ML-r²SCAN gives Pd2Zn [I4/mmm] a ρλ along the worst axis of 11.0 ×10⁻¹⁶ Ω m².
ML-r²SCAN gives Ca2IrSb2 [C2/m] a ρλ along the worst axis of 44.5 ×10⁻¹⁶ Ω m².
ML-r²SCAN gives Zr2Cr3Si [R-3m] a ρλ along the worst axis of 20.9 ×10⁻¹⁶ Ω m².
ML-r²SCAN gives Hf2Nb4Al3PdRu6 [P2/m] a ρλ along the worst axis of 62 ×10⁻¹⁶ Ω m².
ML-r²SCAN predicts that BaCa2Rh [Cmcm] has a ρλ along the worst axis of 34.5 ×10⁻¹⁶ Ω m².
ML-r²SCAN predicts that LaInGaCu4Pd3 [R-3] has a ρλ along the worst axis of 21.1 ×10⁻¹⁶ Ω m².
ML-r²SCAN gives Nd3Sm [P63/mmc] a ρλ along the worst axis of 19.2 ×10⁻¹⁶ Ω m².
ML-r²SCAN predicts that MnLaAuGe [I-4m2] has a ρλ along the worst axis of 48.9 ×10⁻¹⁶ Ω m².
ML-r²SCAN gives GdNi2V2Al [I4/mmm] a ρλ along the worst axis of 27.9 ×10⁻¹⁶ Ω m².
ML-r²SCAN gives CoFeAl [I4mm] a ρλ along the worst axis of 11.1 ×10⁻¹⁶ Ω m².
ML-r²SCAN gives CuAu2Zn8 [Immm] a ρλ along the worst axis of 13.6 ×10⁻¹⁶ Ω m².
ML-r²SCAN predicts that SrPd3Sb [P4mm] has a ρλ along the worst axis of 18.8 ×10⁻¹⁶ Ω m².